{"compound": "tetragonal AgTcO4(001) covered by tetragonal ZnGa2Se4(100)", "method": "ML-r2SCAN+rVV10 with HSE06 band edges", "valence band offset ΔEv (positive if lower in the substrate) [eV]": 0.85}
{"compound": "Sc5Mo2O12", "space_group": "C2/m", "method": "ML-r2SCAN, quasi-harmonic to first order", "mean linear thermal expansion coefficient at 300 K from r2SCAN [ppm/°C]": 6.4}